Predictions of a model fitted to DFT for materials that may not exist (not simulated directly).

- CaVGeO5 (P21/c, monoclinic), neutral oxygen monovacancy, O-rich: ML-r2SCAN+U formation energy E_f 3.45 eV
- Ni3GeBi (Pnma, orthorhombic), (001) surface plane: ML-RPBE adsorption energy of atomic sulfur at the GGA-RPBE level -0.85 eV
- (CH3PH3)2CdCl4 (Cmce, orthorhombic): ML-HSE06+D3 predicted bandgap 4.80 eV
- single-layer phosphorene/Cu(110): ML-r2SCAN+rVV10 with HSE06 band edges (remark: this method failed a lab check) φ_Bn 0.44 eV
- Nb2RhIr2 (P4/mnc, tetragonal), iridium diffusion via vacancies, path: the easiest: ML-r2SCAN on a learned potential's paths migration barrier 2.49 eV
- GaAl2 (Fm-3m, cubic), (111) surface plane: ML-r²SCAN ΔE_CO* (r2SCAN) -0.62 eV
- Na5BO4 (I222): ML-HSE06 with spin-orbit coupling where it matters, over all directions electron band mass 0.51 m0
- Fr2AuCl5 (I4mm, tetragonal): ML-r2SCAN+rVV10 effective mass of a hole (m*_h) 2.39 m0